Compound  Theory  Result
Al0.0625In0.9375P/InSb0.125As0.875 heterojunction on a (110) InAs0.6875Sb0.3125 substrate  ML-HSE06 with spin–orbit coupling  estimated band gap of In0.9375Al0.0625P 0.54 eV
GaSb0.4375As0.5625/Al0.4375Ga0.5625As0.4375Sb0.5625 heterojunction on a (001) GaSb substrate  ML-HSE06 with spin–orbit coupling  estimated band gap of GaAs0.5625Sb0.4375 0.28 eV
Al0.0625Ga0.9375As0.1875Sb0.8125/AlSb0.6875P0.3125 heterojunction on a (110) InP substrate  ML-HSE06 with spin–orbit coupling  estimated band gap of Al0.0625Ga0.9375As0.1875Sb0.8125 0.7 eV
Al0.1875In0.8125P/In0.1875Al0.8125As0.8125Sb0.1875 heterojunction on a (001) InP substrate  ML-HSE06 with spin–orbit coupling  estimated band gap of In0.8125Al0.1875P 1.7 eV
In0.625Ga0.375P/AlP on GaAs(001)  ML-HSE06 with spin–orbit coupling  estimated band gap of In0.625Ga0.375P 1.7 eV
In0.3125Al0.6875N/In0.125Ga0.875N on GaN(10−10)  ML-HSE06 with spin–orbit coupling  estimated band gap of In0.3125Al0.6875N 3.0 eV
AlP/GaSb0.75P0.25 heterojunction on a (001) InP substrate  ML-HSE06 with spin–orbit coupling  estimated band gap of AlP 1.5 eV
Ge/ZnTe0.5625Se0.4375 heterojunction on a (110) GaAs substrate  ML-HSE06 with spin–orbit coupling  estimated band gap of Ge 0.7 eV
In0.375Ga0.625P/In0.1875Al0.8125Sb on AlAs0.4375P0.5625(001)  ML-HSE06 with spin–orbit coupling  estimated band gap of In0.375Ga0.625P 2.1 eV
In0.875Al0.125As0.8125Sb0.1875/In0.75Al0.25As0.9375Sb0.0625 heterojunction on a (001) InP substrate  ML-HSE06 with spin–orbit coupling  estimated band gap of In0.875Al0.125As0.8125Sb0.1875 0.36 eV
Ga0.3125Al0.6875P/AlP heterojunction on a (001) GaAs substrate  ML-HSE06 with spin–orbit coupling  estimated band gap of Al0.6875Ga0.3125P 1.8 eV
Cd0.625Zn0.375Se/Sn heterojunction on a (001) InP substrate  ML-HSE06 with spin–orbit coupling  estimated band gap of Zn0.375Cd0.625Se 1.6 eV